# A fitted model's guesses for materials that may not exist (not first-principles results)

cubic ZnS (zinc sulfide) (F-43m), silver replacing zinc (AgZn), in the growth that favours it most by ML-r²SCAN with HSE06 band edges (remark: further charges may be stable) -> defect formation energy of the -1 charge state for EF at the valence band edge 1.88 eV